compound	symmetry	method	elastic modulus c66 [GPa]
LaIrIn2	Cmcm	ML-DFT-r2SCAN	19
LaZr4Ru5	P4/mmm, #123	ML-DFT-r2SCAN	56
Rb10Ni4GePdO14	P21/c	ML-r2SCAN+U	17
V2RhPt3	Pmm2, #25	ML-DFT-r2SCAN	153